formula & space group & method & Young's modulus E [GPa] \\
\hline
MgPd$_{3}$Ag & C2/c, #15 & ML-r²SCAN & 121 \\